Estimated by a model fitted to DFT

Pm-3m KMnF3(100) on I-4 ZnIn2Se4(100) by ML-r²SCAN+rVV10 => ideal work of separation (W_sep) 0.3 J/m2